These calculated values have been blurred a little, so none is exact.

The approximate r²SCAN+rVV10 with HSE06 band edges data give the conduction-band edge of InOBr above that of WSe2 for the 2D heterostructure InOBr/WSe2 as about -0.49 eV.
Turning to the 2D heterostructure GeS/HfS2, the approximate r²SCAN+rVV10 with HSE06 band edges conduction-band edge of GeS above that of HfS2 amounts to about 1.80 eV.
We consider the 2D heterostructure Mo0.75W0.25Se2/MoSSe, for which the approximate r²SCAN+rVV10 with HSE06 band edges conduction-band edge of Mo0.75W0.25Se2 above that of MoSSe is 0.1 eV.
Density functional theory with approximate r²SCAN+rVV10 with HSE06 band edges puts the conduction-band edge of SrFI above that of BiTeCl for the 2D heterostructure SrFI/BiTeCl at about 3.5 eV.
If approximate r²SCAN+rVV10 with HSE06 band edges is used for the 2D heterostructure PtSeS/WSTe (remark: unreliable, as it has next to no gap), the resulting conduction-band edge of PtSeS above that of WSTe is -1.23 eV.
For the conduction-band edge of Mo0.25W0.75Te2 above that of PtSe2 for Mo0.25W0.75Te2 on PtSe2, the approximate r²SCAN+rVV10 with HSE06 band edges value is 0.4 eV.
Method: approximate r²SCAN+rVV10 with HSE06 band edges; property: conduction-band edge of HfS2 above that of MoO3; structure: HfS2 on MoO3 (remark: unreliable, as it has next to no gap); value: 1.8 eV.
